Li3PaO4 (space group I4/mmm) by ML-HSE06 → estimated energy band gap 4.93 eV
Ir (111) on top of C-terminated ζ-Fe2N-structured W<sub>2</sub>C (110) by ML-r2SCAN+rVV10 (remark: this method failed a lab check) → interfacial work of separation 3.95 J/m²
glassy 35.7La<sub>2</sub>O<sub>3</sub>–27.7Ta<sub>2</sub>O<sub>5</sub>–15.2Y<sub>2</sub>O<sub>3</sub>–21.4HfO<sub>2</sub> (mol%) by ML-r²SCAN (remark: a learned potential made the glass) → static relative permittivity 21.4
amorphous Si77Ca19P4 oxide by ML-r2SCAN with HSE06's shift (remark: a learned potential made the glass; this method failed a lab check) → estimated E<sub>g</sub> (Tauc) 6.94 eV
samarium cobalt germanide (SmCoGe<sub>2</sub>) (space group Cmcm), (131) face by ML-RPBE → RPBE-calculated carbon adsorption energy ΔE_C* 2.77 eV
amorphous P46Mo32Zr15Al7 oxide by ML-r2SCAN with HSE06's shift (remark: a learned potential made the glass; this method failed a lab check) → estimated E<sub>g</sub> (Tauc) 4.10 eV
HfZr3N4 (space group P-3m1), (01-12) surface by ML-r²SCAN → E<sub>vac</sub> − E<sub>F</sub> 2.69 eV
mercury manganese nitride (Hg<sub>2</sub>MnN<sub>2</sub>) (space group I4/mmm), (110) face by ML-r2SCAN+rVV10 → γ<sub>surf</sub> 0.42 J/m²
HfTiCu (space group P4/nmm), (001) surface by ML-r²SCAN → γ<sub>surf</sub> 1.95 J/m²
glassy Ge<sub>27</sub>Si<sub>11</sub>Sb<sub>9</sub>Se<sub>53</sub> by an ML model of a learned potential → mass density (ρ) 4.31 g cm⁻³
sodium zinc nitride (NaZnN) (space group P4/nmm), V<sub>N</sub> by ML-DD-RSH-CAM (remark: further charges may be stable) → trap level E<sub>t</sub> − E<sub>v</sub> (+1/0) 1.86 eV
Zr<sub>2</sub>GeO<sub>6</sub> (space group P4<sub>2</sub>/nmc) by ML-r²SCAN → electron band mass 1.54 m_e
cubic AlSb (100)/rhombohedral Pt<sub>3</sub>Te<sub>4</sub> (0001) stack by ML-r2SCAN+rVV10 (remark: this method failed a lab check) → interfacial work of separation 0.66 J/m²
Ca<sub>2</sub>In<sub>13</sub>Sn intermetallic (space group P4/mmm) by ML-r2SCAN+rVV10 → bulk elastic modulus 43.8 GPa
P4/mmm MnIr(112) on Fm-3m NdN(100) by ML-r2SCAN+rVV10 with HSE06 band edges (remark: this method failed a lab check; 4f levels left out) → n-type Schottky barrier -0.34 eV
HoTa<sub>7</sub>MnCoP<sub>6</sub> (space group R-3m) by ML-r²SCAN → unscreened plasma frequency 2.26 eV